Output of a DFT surrogate for possibly hypothetical materials (not simulated directly)

compound	space group	system	functional	remark	result
a-Nb₀.₆₇Ca₀.₃₃Ox	-	-	ML-r2SCAN+rVV10	a learned potential made the glass	E-modulus 70 GPa
Ca₂NiTe₄O₁₀Br₂	P1̄, no. 2	-	ML-r2SCAN+U	without LO-TO splitting	maximum zone-center phonon frequency (no LO-TO splitting) 787 cm-1
a-Al₀.₅₁Si₀.₂₈Mg₀.₂₁Ox	-	-	an ML model of a learned potential	-	density (d) 2.7 g/cm³
PbPtS	P2₁3, no. 198	temperature: 300	ML-r2SCAN+rVV10	-	isotopically pure average lattice thermal conductivity at 300 K (r2SCAN, BTE) 10 W/(m·K)